Surrogate-model predictions

[ML-r2SCAN+rVV10] ZrMo2(110)/AlN(11-20) stack (remark: this method failed a lab check: work of separation): work of separation = 2.67 J/m²
[ML-r2SCAN+rVV10] SnO2(101)/RuAs2(010) stack: work of separation = 1.43 J/m²
[ML-r2SCAN+rVV10] Cu3Ge(100)/HfS3(001) stack (remark: this method failed a lab check: work of separation): work of separation = 0.46 J/m²
[ML-r2SCAN+rVV10] ZrNi3(0001)/Te4O9(0001) stack (remark: this method failed a lab check: work of separation): work of separation = 2.42 J/m²
[ML-r2SCAN+rVV10] TiSe(10-10)/TmN(100) stack (remark: this method failed a lab check: work of separation): work of separation = 0.77 J/m²
[ML-r2SCAN+rVV10] Im-3m Mo(110) on F-43m ScNiBi(110) (remark: this method failed a lab check: work of separation): work of separation = 3.45 J/m²
[ML-r2SCAN+rVV10] R3m NiS(02-21) on I4/mmm VNi3(001): work of separation = 3.4 J/m²
[ML-r2SCAN+rVV10] Cu3TaSe4(100)/Pb2ZrTiO6(110) [perovskite (100)] stack: work of separation = 0.9 J/m²
[ML-r2SCAN+rVV10] α-W(100)/LiBr(100) stack (remark: this method failed a lab check: work of separation): work of separation = 0.58 J/m²
[ML-r2SCAN+rVV10] LuMg(100)/Cr3C(011) stack: work of separation = 3.92 J/m²
[ML-r2SCAN+rVV10] Ca3PN(100)/CdAs2O6(10-10) stack: work of separation = 2.42 J/m²
[ML-r2SCAN+rVV10] TbZn(111)/FeSi(110) stack (remark: this method failed a lab check: work of separation): work of separation = 3.41 J/m²